Estimates from a network trained on simulations for real and hypothetical materials (not first-principles results).

1. MgGd4 (Cmmm): ML-r2SCAN meta-GGA longitudinal wave velocity 2.98 km s⁻¹
2. Sc5FeB4 (P4/mmm): ML-r2SCAN meta-GGA longitudinal wave velocity 7.57 km s⁻¹
3. ZnNi5Sc7 (Imm2): ML-r2SCAN meta-GGA longitudinal wave velocity 5.36 km s⁻¹
4. La2AuAg2 (Amm2): ML-r2SCAN meta-GGA longitudinal wave velocity 3.07 km s⁻¹
5. PdNb3S6 (P-1): ML-r2SCAN meta-GGA longitudinal wave velocity 5.02 km s⁻¹
6. SbTeSe (C2/m): ML-r2SCAN+rVV10 longitudinal wave velocity 2.66 km s⁻¹
7. ICl2 (P-1): ML-r2SCAN+rVV10 longitudinal wave velocity 2.36 km s⁻¹
8. TiWO4 (P2_1/c): ML-r2SCAN+U longitudinal wave velocity 7.16 km s⁻¹
9. Ga3Cu14Pt7 (I4/mmm): ML-r2SCAN meta-GGA longitudinal wave velocity 4.49 km s⁻¹
10. V2NiIr2Ru4W6 (P6/mmm): ML-r2SCAN meta-GGA longitudinal wave velocity 5.60 km s⁻¹
11. LiZrIrSi (F-43m): ML-r2SCAN meta-GGA longitudinal wave velocity 5.51 km s⁻¹
12. Nb4C2AsP (P-6m2): ML-r2SCAN meta-GGA longitudinal wave velocity 7.41 km s⁻¹
13. Mg2Rh5ZnGe2 (F-43m): ML-r2SCAN meta-GGA longitudinal wave velocity 5.58 km s⁻¹
14. Sc3Hf2Si4 (P4_12_12): ML-r2SCAN meta-GGA longitudinal wave velocity 6.00 km s⁻¹
15. Sc2MoCuGa4 (Amm2): ML-r2SCAN meta-GGA longitudinal wave velocity 5.47 km s⁻¹
16. Ba3InBr3F6 (P6_3/m): ML-r2SCAN meta-GGA longitudinal wave velocity 3.60 km s⁻¹
17. TaRh5 (Cmmm): ML-r2SCAN meta-GGA longitudinal wave velocity 5.93 km s⁻¹
18. LiCo2P3O10 (P21/m): ML-r2SCAN+U longitudinal wave velocity 6.78 km s⁻¹
19. AgTlGeTe4 (I-4): ML-r2SCAN+rVV10 longitudinal wave velocity 2.68 km s⁻¹
20. Sr4Ga8Ni3Ir2Pd3 (R-3m): ML-r2SCAN meta-GGA longitudinal wave velocity 4.25 km s⁻¹
21. VBrF2 (P-1): ML-r2SCAN+U+rVV10 longitudinal wave velocity 3.65 km s⁻¹
22. Ag3PW3Se7S3 (Cc): ML-r2SCAN+rVV10 longitudinal wave velocity 2.87 km s⁻¹
23. Ca3Be2Cu2Sb4 (P2_13): ML-r2SCAN+rVV10 longitudinal wave velocity 4.64 km s⁻¹
24. Ca3NbGa3Ge2 (P-62m): ML-r2SCAN meta-GGA longitudinal wave velocity 4.97 km s⁻¹